Machine-learning estimates, not calculations

estimated r2SCAN+rVV10 run on Hf(0001)/scheelite-structured BaWO4(001) interface (remark: this method failed a lab check: a work of adhesion's change between two substrates) finished: work of separation W_sep = 2.01 J/m^2